Q: What does ML-r2SCAN give for Pd2CuSc3 (P4/mmm, #123)?
A: The absorption of a small sphere in water (700 to 1350 nm) is 6.92 μm²/μm³.

Task: estimate the ML-r2SCAN result for CoBaB2C3 (Pc, #7).
Answer: absorption of a small sphere in water (700 to 1350 nm) 5.33 μm²/μm³

Task: estimate the ML-r2SCAN result for HfW2Si6 (C222).
Answer: absorption of a small sphere in water (700 to 1350 nm) 2.60 μm²/μm³

Task: estimate the ML-r2SCAN result for Al9Sn4Pt8C3 (I4/mmm).
Answer: absorption of a small sphere in water (700 to 1350 nm) 5.89 μm²/μm³

Q: What does ML-r2SCAN give for Ni3MgY2Ge4 (P-4m2, #115)?
A: The absorption of a small sphere in water (700 to 1350 nm) is 7.75 μm²/μm³.

Task: estimate the ML-r2SCAN result for Os3La2 (Immm, #71).
Answer: absorption of a small sphere in water (700 to 1350 nm) 3.79 μm²/μm³

Q: What does ML-r2SCAN give for Sn2Al3Ca (C2/m, #12)?
A: The absorption of a small sphere in water (700 to 1350 nm) is 3.56 μm²/μm³.

Task: estimate the ML-r2SCAN result for Mn4WRh (P4/mmm).
Answer: absorption of a small sphere in water (700 to 1350 nm) 3.55 μm²/μm³

Q: What does ML-r2SCAN+rVV10 give for In2AuAgSr2 (P3m1, #156)?
A: The absorption of a small sphere in water (700 to 1350 nm) is 6.70 μm²/μm³.

Task: estimate the ML-r2SCAN result for Re6Cu5SrP16 (P222, #16).
Answer: absorption of a small sphere in water (700 to 1350 nm) 2.45 μm²/μm³

Task: estimate the ML-r2SCAN result for Au3SrGe (Imma, #74).
Answer: absorption of a small sphere in water (700 to 1350 nm) 5.78 μm²/μm³

Task: estimate the ML-r2SCAN result for Pd2Th7Te2 (Imm2, #44).
Answer: absorption of a small sphere in water (700 to 1350 nm) 3.99 μm²/μm³

Task: estimate the ML-r2SCAN result for PbZr4C2 (Cmcm, #63).
Answer: absorption of a small sphere in water (700 to 1350 nm) 6.87 μm²/μm³

Q: What does ML-r2SCAN give for Pr3AuAl3Sn2 (P-62m)?
A: The absorption of a small sphere in water (700 to 1350 nm) is 3.95 μm²/μm³.

Task: estimate the ML-r2SCAN result for Zn2Pd8Nb (C2/m, #12).
Answer: absorption of a small sphere in water (700 to 1350 nm) 3.45 μm²/μm³

Task: estimate the ML-r2SCAN result for Sc5YSrS7 (Pnma, #62).
Answer: absorption of a small sphere in water (700 to 1350 nm) 8.22 μm²/μm³